Estimates from a network trained on simulations for known or invented materials (not first-principles results):

| Crystal | Symmetry | System | Theory | Mean electron effective mass [electron masses] |
|---|---|---|---|---|
| Cs3Co2I2Cl5 | I4/mmm | - | ML-r2SCAN+U+rVV10 | 14.4 |
| KNi2AgCl6 | P-1 | - | ML-r2SCAN+U | 11.2 |
| Cu3Re2O10 | P-1 | - | ML-r2SCAN+U | 15.1 |
| Na4ReH5 | I4/m | - | ML-r2SCAN meta-GGA | 0.90 |
| Cs2Ga2Te3Se | C2 | - | ML-r2SCAN+rVV10 | 0.54 |
| Rb5Mg3Tl5Zn2F30 | P21/c | - | ML-r2SCAN+U | 0.80 |
| Fr2Li2P2S6 | C2/m | - | ML-r2SCAN+rVV10 | 0.62 |
| Ba2CaO2(PO4)2 | C2/m | - | ML-r2SCAN meta-GGA | 7.1 |
| La4O3F4 | Pmm2 | - | ML-r2SCAN meta-GGA | 1.62 |
| RbTeLaSe3 | Cmcm | - | ML-r2SCAN+rVV10 | 0.39 |
| UNp2O6 | Immm | - | ML-r2SCAN meta-GGA | 6.0 |
| C7H12Cl3YO4S | P-1 | - | ML-r2SCAN+rVV10 | 8.5 |
| C7H12ClHfO6 | P-1 | - | ML-r2SCAN+rVV10 | 12.4 |
| Dy2CuAl4O10 | P21/c | - | ML-r2SCAN meta-GGA | 16.9 |
| AcCoTaO6 | C2 | - | ML-r2SCAN+U | 16.3 |
| Y6Bi17MoO36 | P1 | - | ML-r2SCAN meta-GGA | 0.83 |
| LiKTeSe4 | Cm | - | ML-r2SCAN+rVV10 | 0.36 |
| Y4NiTeO6 | P-1 | - | ML-r2SCAN+U | 5.9 |
| KSr3TaO6 | P63/mcm | - | ML-r2SCAN meta-GGA | 0.96 |
| TbSeS | Pnma | - | ML-r2SCAN meta-GGA | 0.31 |
| CaGa2Se2S2 | Cccm | - | ML-r2SCAN+rVV10 | 0.45 |
| Ni2SnF8 | C2/m | - | ML-r2SCAN meta-GGA | 0.64 |
| LuCuCdMgTe4 | R3m | carriers: electrons | ML-HSE06 with spin-orbit coupling where it matters, over all directions | 0.50 |
| K4Nb2O7 | P-3m1 | - | ML-r2SCAN+rVV10 | 0.73 |
| CaAgTeBr | R-3m | - | ML-r2SCAN+rVV10 | 0.30 |
| Na3FeAl2O6 | C2/m | - | ML-r2SCAN+U | 14.5 |
| BaMg3O4 | Cmmm | - | ML-r2SCAN meta-GGA | 0.50 |
| C16H8F4I2N2O2 | P-1 | - | ML-r2SCAN+rVV10 | 5.2 |
| InGaHf2Se6 | P3m1 | - | ML-r2SCAN+rVV10 | 0.58 |
| RbCuThS3 | Cmcm | - | ML-r2SCAN+rVV10 | 1.08 |
| Ag3PoO3(OH) | Cm | - | ML-r2SCAN+rVV10 | 0.73 |
| C7H6Cl2N2S | P-1 | - | ML-r2SCAN+rVV10 | 4.8 |